{"formula": "Ru(0001) on C(110) (diamond structure)", "xc": "ML-r²SCAN+rVV10", "remark": "this method failed a lab check", "work of separation [J/m²]": 5.2}